ML estimates for materials that may not exist (not simulated directly).

Q: What does ML-r2SCAN with hybrid band edges give for the a-Al<sub>0.8</sub>Ge<sub>0.2</sub>O<sub>1.6</sub>/InP interface (remark: a learned potential made the glass; this method failed a lab check)?
A: The conduction band offset (insulator minus the semiconductor) is 2.38 eV.

Task: estimate the ML-r2SCAN+rVV10 result for Si–La–Al–O–N glass (27 at.% Si, 7.4 at.% La, 2.6 at.% Al, 51 at.% O and 12 at.% N) (remark: a learned potential made the glass).
Answer: elastic modulus 93 GPa